# Predictions of a model fitted to DFT for real and hypothetical materials (not first-principles results)

ML-DFT-r2SCAN run on LaZr2Sc2MnN6 (space group Pmma, #51) finished: absorptive part of the interband relative permittivity at 1 eV = 11.7
ML-DFT-r2SCAN run on Sr4Hf2GaCoO12 (space group P4/mmm, #123) finished: absorptive part of the interband relative permittivity at 1 eV = 2.22
ML-r2SCAN+rVV10 run on Cu2AlS5 (space group Cm, #8) finished: absorptive part of the interband relative permittivity at 1 eV = 5.9
ML-r2SCAN+rVV10 run on Y3LaTe2 (space group Immm) finished: absorptive part of the interband relative permittivity at 1 eV = 22.6
ML-DFT-r2SCAN run on LuIr2Bi2 (space group I4/mmm, #139) finished: absorptive part of the interband relative permittivity at 1 eV = 27.3
ML-DFT-r2SCAN run on Pr4Ru2Mg5 (space group P2/m, #10) finished: absorptive part of the interband relative permittivity at 1 eV = 40.7
ML-DFT-r2SCAN run on MgRuIrZn (space group Imm2) finished: absorptive part of the interband relative permittivity at 1 eV = 28.6
ML-r2SCAN+rVV10 run on K2SrLaY2Sc2Se8 (space group P-1, #2) finished: absorptive part of the interband relative permittivity at 1 eV = 2.45